These calculated values have been blurred a little, so none is exact

α-Al2O3, complex of the Ca-on-Al substitution and Hf occupying one Al site at nearest-neighbour separation
functional: approximate HSE06
binding energy (positive if they attract) (Ca_Al(+1) + Hf_Al(+1) → Ca_Al–Hf_Al(+2)): 0.14 eV

β-Ga2O3, In_Ga-Li_Ga pair
functional: approximate HSE06
remark: the host may rearrange around In_Ga–Li_Ga(+1)
ε(+1/0) referenced to the valence band edge: 1.41 eV

monoclinic ZrO2 (space group P21/c), one N atom in place of a host O atom and the Si-on-Zr substitution on neighbouring sites
functional: approximate HSE06
stabilization energy of the pair in N_O(+2) + Si_Zr(0) → N_O–Si_Zr(+2): 1.47 eV

InGaZnO4 (space group P2/m), nearest-neighbor pair of a missing In atom and substitutional Si on the Ga sublattice, an ordered alloy
functional: approximate HSE06
remark: Si_Ga–v_In(+1) can rearrange into a lower defect; the host may rearrange around Si_Ga–v_In(+1); Si_Ga–v_In can rearrange into a lower defect; the host may rearrange around v_In(0)
stabilization energy of the pair in Si_Ga(+1) + v_In(0) → Si_Ga–v_In(+1): 0.53 eV

Y3Al5O12, W interstitial with charge +2, garnet, unpaired electrons: 2
functional: approximate r2SCAN
energy barrier for diffusion (excluding formation) (in all three dimensions): 1.73 eV

4H-SiC, C in place of one Si atom paired with substitutional Mg on the Si sublattice
functional: approximate HSE06
CBM-referenced depth of ε(-1/-2): 1.6 eV

2H-WS2 (space group P63/mmc), Cl on the S site paired with substitutional Cl on the S sublattice
functional: approximate HSE06
remark: Cl_S–Cl_S(+2) has its parts in two layers
binding energy evaluated at the valence band's top: 0.11 eV

rhombohedral perovskite LaAlO3, Ca on the La sublattice and substitutional Sr on the La site side by side
functional: approximate HSE06
complex binding energy with E_F at the valence band's top: 0.01 eV

wurtzite ZnO (space group P63mc), Si_Zn-V_O complex
functional: approximate HSE06
remark: Si_Zn–v_O(+4) may not be converged
energy released by the reaction Si_Zn(+2) + v_O(+2) → Si_Zn–v_O(+4): -1.26 eV

ZnTe, Cl(i) [+1], zinc-blende
functional: approximate HSE06
remark: The final single points moved r2SCAN's barrier by -0.15 eV, so it depends on the k-points, or on which electronic state a run finds
migration enthalpy (in all three dimensions): 0.59 eV

HfZrO4 (space group Pc), substitutional Mg on the Hf site next to La occupying one Hf site, an ordered alloy
functional: approximate HSE06
binding energy (positive if they attract) (La_Hf(-1) + Mg_Hf(-2) → La_Hf–Mg_Hf(-3)): -0.45 eV

zinc-blende GaAs (space group F-43m), Sn substituting for Ga paired with Sn at a site normally held by Ga at nearest-neighbour distance
functional: approximate HSE06
binding energy (attraction positive) for Sn_Ga(+1) + Sn_Ga(+1) → Sn_Ga–Sn_Ga(+2): -0.71 eV

silicon, complex of substitutional antimony on the silicon sublattice and selenium on the silicon site
functional: approximate HSE06
(+1/0) level measured from the valence band maximum: 0.65 eV

zinc-blende CdTe (space group F-43m), As_Te substitutional defect immediately neighbouring the P-on-Te substitution
functional: approximate HSE06
binding energy (positive if they attract) (Fermi level at mid-gap): -0.61 eV

HfSiO4 (space group I41/amd), Cl on the O site paired with a O vacancy in the +1 charge state, zircon-type
functional: approximate r2SCAN
remark: At the highest saddle the closed shell isn't the lowest electronic state
migration barrier (in all three dimensions): 4.46 eV

MgO, diffusing Sb interstitials carrying total charge -1, rock-salt
functional: approximate r2SCAN
rate-limiting migration barrier (in all three dimensions): 1.03 eV

zircon, ZrSiO4, O monovacancy paired with Al occupying one Si site at nearest-neighbour distance
functional: approximate HSE06
energy released by the reaction Al_Si(-1) + v_O(0) → Al_Si–v_O(-1): -0.03 eV

monoclinic HfO2 (space group P21/c), complex of a La atom occupying a Hf site and substitutional Sc on the Hf sublattice
functional: approximate HSE06
remark: the host may rearrange around La_Hf–Sc_Hf(+1); a lower state of La_Hf–Sc_Hf(+1) may be missing; the host may rearrange around La_Hf(+2); the host may rearrange around Sc_Hf(+1)
complex binding energy with E_F at the host's own trapped hole's level: 1.38 eV

hexagonal GaN, nearest-neighbour configuration of Li at a site normally held by Ga and the Ca-on-Ga substitution
functional: approximate HSE06
remark: the host may rearrange around Ca_Ga–Li_Ga(0)
binding energy (positive if they attract) (between neutral defects): 1.97 eV

α-quartz SiO2, C on the O site paired with a Hf_Si substitution
functional: approximate HSE06
remark: C_O–Hf_Si(+4) can rearrange into a lower defect; C_O–Hf_Si(+4) has rearranged away from the named sites; C_O–Hf_Si(+4) may not be converged; C_O–Hf_Si(+3) has rearranged away from the named sites; C_O–Hf_Si(+3) may not be converged; the host may rearrange around C_O–Hf_Si(+3); the host may rearrange around C_O–Hf_Si(+4)
transition level above valence band (+4/+3): 0.82 eV

β-Si3N4, P occupying one Si site in the first coordination shell of an extra H atom between lattice sites
functional: approximate HSE06
association energy for P_Si(+1) + H_i(+1) → P_Si–H_i(+2): -1.05 eV

zinc-blende GaSb (space group F-43m), Si on Sb's site next to a vacancy of Sb
functional: approximate HSE06
remark: Si_Sb–v_Sb can rearrange into a lower defect; v_Sb can rearrange into a lower defect
binding energy evaluated at the valence band's top: 0.87 eV

rutile GeO2 (space group P42/mnm), complex of a nitrogen atom occupying an oxygen site and silicon at a germanium site
functional: approximate HSE06
binding energy (positive if they attract) (N_O(0) + Si_Ge(0) → N_O–Si_Ge(0)): 0.15 eV

germanium, As on Ge's site next to Bi on Ge's site
functional: approximate HSE06
transition level above valence band (+2/0): 0.27 eV